ML estimates for known or invented materials (not first-principles results)

[ML-r²SCAN+rVV10] hexagonal Y10Bi3Te3 [P-62m]: ΔEf = -1.0 eV atom⁻¹
[ML-r²SCAN with HSE06 band edges] CaFe2O4-type SrY2O4, nitrogen incorporated on the oxygen sublattice (NO), at the chemical potential limit most favorable to the defect (remark: further charges may be stable): defect formation energy E^f for a mid-gap Fermi level = 1.4 eV
[ML-hybrid DFT (HSE06)] rhombohedral Mn2GaNpO6 [R3]: predicted energy band gap = 2.3 eV
[ML-r²SCAN+U] MgCoAs2O7 [C2], (20-1) surface, from the bulk band edges: ionisation energy = 7.9 eV
[ML-PBEsol+SOC] tetragonal Mn2FeAl [P4mm]: intrinsic resistivity at 300 K = 54 μΩ cm
[ML-r²SCAN+rVV10] CRb2O2F2·RbF [P-1]: ΔEf = -2.5 eV atom⁻¹
[ML-DFT (r2SCAN)] body-centered cubic Mo, dilute Ga solute: solution energy referenced to the solute's elemental chemical potential = -0.2 eV
[ML-r²SCAN+rVV10 with HSE06 band edges] Nb2O5 (100) (C2/c) covered by TlBiTe2 (0001) (R-3m): hole barrier from TlBiTe2 into Nb2O5 = 4.0 eV